Values estimated by a neural network for materials that may not exist (not calculations).

Crystal; Space group; Case; Method; Surface energy σ [J/m2]
ordered SrSn0.5Ge1.5(0001) surface; P3m1; -; ML-DFT-r2SCAN; 0.7
vanadium chromium boride (VCr2B4); Immm; (010) face; ML-DFT-r2SCAN; 3.0